Machine-learning estimates, not calculations

crystal	theory	remark	result
neodymium hexaboride (111) (Pm-3m) grown on scandium trialuminide (110) (Pm-3m)	surrogate r2SCAN+rVV10	-	work of separation per unit area 1.79 J m-2
hafnium tritelluride (001) (P2_1/m) grown on RbDyS2(10-14) (R-3m)	surrogate r2SCAN+rVV10	this method failed a lab check: work of separation	work of separation per unit area 0.41 J m-2
strontium orthovanadate (0001) (R-3m) grown on magnesium aluminate (111) (Fd-3m)	surrogate r2SCAN+rVV10	-	work of separation per unit area 2.63 J m-2
niobium(100) (Im-3m) grown on potassium iodide (100) (Fm-3m)	surrogate r2SCAN+rVV10	this method failed a lab check: work of separation	work of separation per unit area 0.55 J m-2
zirconium ditelluride (0001) (P-3m1) grown on Ag2BaSnS4(100) (I222)	surrogate r2SCAN+rVV10	this method failed a lab check: work of separation	work of separation per unit area 0.25 J m-2
tantalum(110) (Im-3m) grown on Pm(0001) (P6_3/mmc)	surrogate r2SCAN+rVV10	-	work of separation per unit area 3.04 J m-2
gold(001) on top of yttrium tantalate (−111)	surrogate r2SCAN+rVV10	this method failed a lab check: a work of adhesion's change between two substrates	interface separation energy 0.69 J m-2
Ta2AlC(0001) (P6_3/mmc) grown on Ti3O(10-11) (P-31c)	surrogate r2SCAN+rVV10	-	work of separation per unit area 4.5 J m-2
Fd-3m Bi2Ir2O7(100) on I41/amd In2S3(001)	surrogate r2SCAN+rVV10	this method failed a lab check: work of separation	work of separation per unit area 0.86 J m-2
Zr3O(10-11) (R-3c) grown on YNi2(100) (Fd-3m)	surrogate r2SCAN+rVV10	-	work of separation per unit area 3.39 J m-2
magnesium(0001) on top of Sn-terminated strontium stannate (010)	surrogate r2SCAN+rVV10	this method failed a lab check: a work of adhesion's change between two substrates	interface separation energy 2.53 J m-2
tungsten carbide (11-20) (P-6m2) grown on niobium phosphide (103) (I4_1md)	surrogate r2SCAN+rVV10	-	work of separation per unit area 3.13 J m-2
silver aluminum sulfide (103) (I-42d) grown on chromium nitride (100) (Fm-3m)	surrogate r2SCAN+rVV10	-	work of separation per unit area 0.85 J m-2
P42/mnm ZnF2(110) on R3m RbIO3(11-20)	surrogate r2SCAN+rVV10	-	work of separation per unit area 0.59 J m-2
LaZn5(10-10) (P6/mmm) grown on NbGa3(112) (I4/mmm)	surrogate r2SCAN+rVV10	-	work of separation per unit area 2.37 J m-2
LaGa2(0001) (P6/mmm) grown on YPt3(111) (Pm-3m)	surrogate r2SCAN+rVV10	-	work of separation per unit area 2.85 J m-2
PtIn2(111) (Fm-3m) grown on V3Sb(111) (Pm-3n)	surrogate r2SCAN+rVV10	-	work of separation per unit area 2.53 J m-2
Pm-3m VIr3(110) on P63/mmc Ta3AlC2(0001)	surrogate r2SCAN+rVV10	-	work of separation per unit area 6.32 J m-2
P63/mmc LiNbO2(0001) on I41/amd BaCu2O2(001)	surrogate r2SCAN+rVV10	-	work of separation per unit area 1.49 J m-2
platinum digermanide (010) (Pnnm) grown on molybdenum diboride (01-12) (R-3m)	surrogate r2SCAN+rVV10	-	work of separation per unit area 2.51 J m-2
Pnma YF3(010) on P-3m1 Mg3Sb2(10-11)	surrogate r2SCAN+rVV10	-	work of separation per unit area 0.47 J m-2
hafnium tritelluride (001) (P2_1/m) grown on triiron silicide (100) (Fm-3m)	surrogate r2SCAN+rVV10	-	work of separation per unit area 2.16 J m-2
P21/c Ca3WO6(10-1) on Pnnm InS(100)	surrogate r2SCAN+rVV10	-	work of separation per unit area 0.6 J m-2
VTc(110) (Pm-3m) grown on cesium fluoride (100) (Fm-3m)	surrogate r2SCAN+rVV10	this method failed a lab check: work of separation	work of separation per unit area 0.51 J m-2
I4/mmm In(001) on P-62m Pt2Ge(10-11)	surrogate r2SCAN+rVV10	-	work of separation per unit area 2.58 J m-2
tetrairon nitride (110) (Pm-3m) grown on VIr3(110) (Pm-3m)	surrogate r2SCAN+rVV10	-	work of separation per unit area 6.35 J m-2
iron palladium (101) (P4/mmm) grown on Y3Ge4(001) (Cmcm)	surrogate r2SCAN+rVV10	-	work of separation per unit area 2.55 J m-2
LiZn(111) (Fd-3m) grown on potassium lanthanum sulfide (0001) (R-3m)	surrogate r2SCAN+rVV10	this method failed a lab check: work of separation	work of separation per unit area 0.76 J m-2
scandium monogermanide (001) (Cmcm) grown on dysprosium oxytelluride (101) (I4/mmm)	surrogate r2SCAN+rVV10	this method failed a lab check: work of separation	work of separation per unit area 1.15 J m-2
SrMg(100) (Pm-3m) grown on lanthanum aluminate (110) (Pm-3m)	surrogate r2SCAN+rVV10	this method failed a lab check: work of separation	work of separation per unit area 1.1 J m-2
TlAsS2(001) (P2_1/c) grown on copper tantalum telluride (100) (P-43m)	surrogate r2SCAN+rVV10	-	work of separation per unit area 0.65 J m-2
Pm-3m HfRu(100) on P42/mnm MgSb2O6(100)	surrogate r2SCAN+rVV10	this method failed a lab check: work of separation	work of separation per unit area 4.69 J m-2